Surrogate-model predictions

compound	symmetry	case	theory	remark	result
sapphire (Al2O3)	-	sulfur–calcium defect pair (S(O)–Ca(Al))	ML-DFT-HSE06	shallow levels aren't counted	transition level above valence band (+3/+1) 1.53 eV
4H-SiC	P63mc	fluorine–bismuth defect pair (F(C)–Bi(C))	surrogate DFT-HSE06	shallow levels aren't counted	transition level above valence band (+2/0) 2.18 eV
2H-MoS2	P63/mmc	Zn on Mo's site next to interstitial F	surrogate DFT-HSE06	-	binding energy (positive if they attract) (Zn_Mo(0) + F_i(-1) → Zn_Mo–F_i(-1)) 0.49 eV
SrTiO3	I4/mcm	migration of the silicon interstitial, tetragonal, net charge 0	estimated DFT-r2SCAN	-	migration barrier 1.28 eV